Surrogate-model predictions

According to ML-HSE06, a pair made of a Te substitutional on O and a B substitutional on Ga (Te_O–B_Ga) in InGaZnO4 (P2/m, no. 10) (an ordered alloy) has a binding energy (positive if they attract) (B_Ga(0) + Te_O(+2) → B_Ga–Te_O(+2)) of 1.37 eV.

At the ML-predicted HSE06 level, a pair made of a Ni interstitial and a vacancy (Ni_i–V_Ge) in Ge shows a binding energy (positive if they attract) (Fermi level at the conduction band's bottom) of 1.1 eV.

At the surrogate HSE06 level, Be on Si's site next to interstitial vanadium (V, which isn't a vacancy) in 4H-SiC (P63mc) shows a binding energy (positive if they attract) (Be_Si(-2) + vanadium_i(+1) → Be_Si–vanadium_i(-1)) of 2.42 eV.

According to surrogate HSE06, B on Hf's site next to Si on Hf's site in HfO2 (Pca21) has a binding energy (positive if they attract) (B_Hf(+1) + Si_Hf(+1) → B_Hf–Si_Hf(+2)) of 1.03 eV.

According to ML-estimated HSE06, a pair made of a W substitutional on Ga and a Na substitutional on Ga (W_Ga–Na_Ga) in GaN has a binding energy (positive if they attract) (Na_Ga(-1) + W_Ga(+3) → Na_Ga–W_Ga(+2)) of 1.86 eV.

At the ML-predicted HSE06 level, a pair made of a Te substitutional on N and a Na substitutional on Al (Te_N–Na_Al) in AlN shows a binding energy (positive if they attract) (Na_Al(-2) + Te_N(+1) → Na_Al–Te_N(-1)) of 1.74 eV.

According to surrogate HSE06, a pair made of a Cu interstitial and a P substitutional on O (Cu_i–P_O) in MgO has a binding energy (positive if they attract) (Fermi level at the conduction band's bottom) of 0.66 eV.

According to surrogate HSE06, a pair made of a native O interstitial and a Hf-on-O antisite defect (O_i–Hf_O) in ordered Hf0.5Zr0.5O2 (Pc, no. 7) (an ordered alloy) has a binding energy (positive if they attract) (Hf_O(-2) + O_i(-2) → Hf_O–O_i(-4)) of 0.63 eV.

At the ML-predicted HSE06 level, In on Sc's site next to Zr on Sc's site in cubic Sc2O3 (Ia-3) shows a binding energy (positive if they attract) (In_Sc(0) + Zr_Sc(-1) → In_Sc–Zr_Sc(-1)) of 0.31 eV.

At the ML-HSE06 level, a pair made of a Ni interstitial and a Cl interstitial (Ni_i–Cl_i) in Si shows a binding energy (positive if they attract) (Cl_i(+1) + Ni_i(0) → Cl_i–Ni_i(+1)) of 0.27 eV.

According to ML-estimated HSE06, a pair made of a N interstitial and a Lu substitutional on Zn (N_i–Lu_Zn) in ZnO has a binding energy (positive if they attract) (Lu_Zn(+1) + N_i(0) → Lu_Zn–N_i(+1)) of 0.39 eV.

According to ML-predicted HSE06, interstitial C next to interstitial F in C (Fd-3m) has a binding energy (positive if they attract) (C_i(-1) + F_i(-1) → C_i–F_i(-2)) of 0.7 eV.

According to ML-HSE06, Y on Zn's site next to interstitial F in zinc-blende ZnS (F-43m) has a binding energy (positive if they attract) (Fermi level at mid-gap) of 0.97 eV.

According to estimated HSE06, a pair made of a Ni interstitial and a La substitutional on Al (Ni_i–La_Al) in α-Al2O3 (R-3c, no. 167) has a binding energy (positive if they attract) (La_Al(0) + Ni_i(+2) → La_Al–Ni_i(+2)) of 0.45 eV.

According to ML-estimated HSE06, a pair made of a Si substitutional on B and a C substitutional on B (Si_B–C_B) in hexagonal BN has a binding energy (positive if they attract) (between neutral defects) of 0.94 eV.

At the ML-HSE06 level, Si on Zr's site next to interstitial Cu in monoclinic ZrO2 (P21/c) shows a binding energy (positive if they attract) (Si_Zr(0) + Cu_i(+1) → Si_Zr–Cu_i(+1)) of 0.96 eV.